Surrogate-model predictions for known or invented materials:

amorphous Al₀.₄₉Ge₀.₀₈N₀.₄₃ (2.598 g/cc) | ML-r²SCAN+rVV10 (remark: a learned potential made the glass) | E: 246 GPa
tetragonal La₃ZnIn₂ in P4/mmm, tetragonal | ML-DFT (r2SCAN) | modulus of rigidity (G): 24.0 GPa
F-43m BAs(110) on Pm-3n Cr3Si(100) | ML-r²SCAN+rVV10 (remark: this method failed a lab check) | ideal work of separation: 2.87 J/m^2
orthorhombic SnNb₂O₇ in Pnma, orthorhombic | ML-r²SCAN and r²SCAN+rVV10 | εs: 26.5
Pd alloyed with S (T = 600 K) | ML-DFT (r2SCAN) | Gibbs energy of GB segregation: -1.08 eV
PaSiTe in I4/mmm | ML-DFT (r2SCAN) | electrical resistivity at 300 K: 44.7 micro-ohm cm
tetragonal CoRuSi₄ in P4/mmm, tetragonal | ML-DFT (r2SCAN) | modulus of rigidity (G): 62 GPa
amorphous Si62La38 oxide | ML-DFT (r2SCAN) (remark: a learned potential made the glass) | formation energy per atom: -3.25 eV per atom
cubic Si₃Rh₃Sb₄ in I4̄3d, cubic | ML-hybrid DFT (HSE06) | predicted Eg: 0.00 eV
monoclinic barium magnesium orthosilicate in Cm, monoclinic | ML-DFT (r2SCAN) | mh*: 4.0 m_0
LaDy4Zn16Cu16Ag in R3m, (01-11) surface | ML-DFT (r2SCAN) | specific surface energy: 1.36 J/m^2
Zr-terminated SrZrO₃ (101) with an In (101) overlayer | ML-r²SCAN+rVV10 with HSE06 band edges | barrier height ΦBn: 1.62 eV
Sr3Am2Zr7Al6O28 in Cmcm, Sr migration by the vacancy mechanism, charge: 2, path: the easiest | ML-r²SCAN on a learned potential's paths | activation energy for migration: 2.96 eV
tetragonal TlInTe₂ (110) covered by bcc Na (110) | ML-r²SCAN+rVV10 (remark: this method failed a lab check) | ideal work of separation: 0.62 J/m^2
Fe3B4 in Immm, (011) surface | ML-DFT (r2SCAN) | specific surface energy: 2.52 J/m^2
Si4TeSe3 in Cc | ML-hybrid DFT (HSE06) | predicted Eg: 0.83 eV
Ca2ZrO4 in P2, (010) surface | ML-r²SCAN+U | valence band maximum below the vacuum level: 5.19 eV
rhombohedral Sc₂Sn₅O₁₃ in R3, rhombohedral | ML-hybrid DFT (HSE06) | predicted Eg: 4.00 eV
orthorhombic Ti₂NbV₃Se₈ in Fdd2, orthorhombic, T = 300 K | ML-r²SCAN+rVV10 | κ_lat without phonon-isotope scattering: 4.9 W/m-K
monoclinic Ba₃Sc₄Ga₂Pd₃O₁₈ in C2/c, monoclinic | ML-DFT (r2SCAN) | predicted Eg: 2.01 eV
Cr2CO in I-42d | ML-DFT (r2SCAN) (remark: without LO-TO splitting) | highest optical phonon frequency at Γ: 722 1/cm
In₀.₆₈₇₅Ga₀.₃₁₂₅As₀.₅₆₂₅P₀.₄₃₇₅/AlSb₀.₆₈₇₅As₀.₃₁₂₅ heterostructure (substrate: InP(110)) | ML-HSE06 + SOC (remark: this method failed a lab check) | ΔEc (AlAs₀.₃₁₂₅Sb₀.₆₈₇₅ relative to In₀.₆₈₇₅Ga₀.₃₁₂₅As₀.₅₆₂₅P₀.₄₃₇₅): 0.67 eV
trigonal LiHf₃S₆ in P3̄m1, trigonal | ML-DFT-PBEsol | electrical resistivity at 300 K: 80 micro-ohm cm
tetragonal Ca₂BaNi₃As₄ in P4̄m2, tetragonal | ML-DFT (r2SCAN) | plasma frequency ωp: 3.17 eV